Approximate values from a learned model for materials that may not exist

Compound  Method  Remark  n-type Schottky barrier height [eV]
1L MoSSe (Se side down) supported on CoSi2(111)  ML-r2SCAN+rVV10 with HSE06 band edges  this method failed a lab check  1.4